Estimates, from a fitted model

Table. ML-estimated band gap [electron-volts].
GaAs0.93Bi0.07 is 0.99
Bi2 Cd1 Te5 Zn2 is 0.57
Al1 Ge1 Te3 is 1.20
Cr0.75EuGeMo0.25O5 is 2.26
K0.04Rb0.96EuS2 is 1.91
I1 Se1 is 1.73
CoCl1.95I0.05 is 3.88
KYbO1.2S0.8 is 3.22
As1 Cd3 P1 is 0.22
Cu4Bi5TmS11 is 0.88
Be2 H1 N1 is 4.20
VZn2CrSe6 is 0.89
PbSe0.02S0.98 is 0.42
Ga5 Ir1 Te8 is 0.90
Cu4 S4 V1 is 1.26
Bi0.46Sb1.54Se2.8S0.2 is 1.00
N1 Sb1 Zn3 is 0.54
Ag1 Cs2 P1 is 1.39
InCl3 (indium(III) chloride) is 5.10
Cs2.91I9Na0.09Sb2 is 1.98
Ba4 In2 O5 Te2 is 1.99
Sr3Ca0.96Ba0.04Nb2O9 is 3.89
LiCu2.2Ag0.8TiSe4 is 1.76
Cu2GeSe0.5S2.5 is 1.54
In1 S5 Sm1 Sr2 is 2.81
Ag0.017Cu0.153ZrSe2 is 0.73
Ga0.75In0.25TeS is 1.53
Na0.95Ag0.05GaSe2 is 2.70
Ba2 Ca2 N4 O10 is 3.39
NH4CdBr2.4Cl0.6 is 4.15
cubic Ir0.2Sr0.8O1.96 (Pa-3, cubic) is 0.98
NbPdO3 is 1.52